Neural-network predictions for possibly hypothetical materials:

[ML-r2SCAN+U] Co1 Mn2 O24 P6 Ti3 [R3, no. 146], at 300 K: lattice thermal conductivity at a grain size of 100 nm = 1.89 W/m·K
[ML-DFT (r2SCAN)] Au1 Ca1 In3 [Cmmm, no. 65]: interband contribution to ε_2 at 1 eV = 31.1
[ML-r2SCAN shifted to the HSE06 gap] In3 S1 Se4 [P1, no. 1]: estimated energy difference ΔE (absorption onset minus band gap) = 0.145 eV
[ML-DFT (r2SCAN)] Ti31In7PbN23 [P63/mmc]: average imaginary part of the interband relative permittivity (800–2500 nm) = 46.1
[ML-r2SCAN+rVV10] V2CuSe4S2 [C2/m]: elastic constant C66 = 13.5 GPa
[ML-DFT (r2SCAN)] Al4 Pd3 Sc1 Sr2 [Cc, no. 9]: interband contribution to ε_2 at 2 eV = 14.1
[ML-DFT (r2SCAN)] Ca1 Ga3 Sr1 [P3m1, no. 156]: energy of the lowest-lying plasmon = 12.1 eV
[ML-DFT (r2SCAN)] Al1 B8 Mg3 Sc8 [Cmmm, no. 65]: vibrational zero-point energy = 66.3 meV atom⁻¹
[ML-DFT (r2SCAN)] Zr2Ru3Si [P4/mmm]: energy span of the magnon dispersion = 309 meV
[ML-r2SCAN shifted to the HSE06 gap + spin-orbit coupling] H12C8Br2O17 [P-3, no. 147]: estimated energy difference ΔE (absorption onset minus band gap) = 0.077 eV
[ML-DFT (r2SCAN)] Au4 Ca5 Co6 Sb4 Si3 [P63/mmc, no. 194]: imaginary part of the dielectric constant at a wavelength of 633 nm = 16.4
[ML-DFT (r2SCAN)] Zn8Al [I4/mmm]: interband contribution to ε_2 at 0.5 eV = 81